Estimated by a model fitted to DFT

Within ML-predicted r²SCAN+rVV10, Pm-3m Ba3SnO(100) on F-43m GaSb(100) (remark: this method failed a lab check: work of separation) is found to have a work of separation per unit area of 1.4 J m-2.
Within ML-predicted r²SCAN+rVV10, the Co₂FeAl(100)/YGe(001) interface is found to have a work of separation per unit area of 3.03 J m-2.
the PdCoO₂(0001)/Re(101̄1) interface was studied in ML-predicted r²SCAN+rVV10, where its work of separation per unit area equals 6.07 J m-2.
the ZrW₂(110)/Na₂S(110) interface was studied in ML-predicted r²SCAN+rVV10 (remark: this method failed a lab check: work of separation), where its work of separation per unit area equals 1.39 J m-2.
the NdScO₃(001)/RuAs₂(010) interface was studied in ML-predicted r²SCAN+rVV10, where its work of separation per unit area equals 1.2 J m-2.
the SrTl(110)/BeSe(110) interface was studied in ML-predicted r²SCAN+rVV10 (remark: this method failed a lab check: work of separation), where its work of separation per unit area equals 0.69 J m-2.
Within ML-predicted r²SCAN+rVV10, I4/mmm TiGa3(001) on Fm-3m BaS(100) (remark: this method failed a lab check: work of separation) is found to have a work of separation per unit area of 0.79 J m-2.
the AuSn₄(010)/YGe(010) interface was studied in ML-predicted r²SCAN+rVV10, where its work of separation per unit area equals 1.67 J m-2.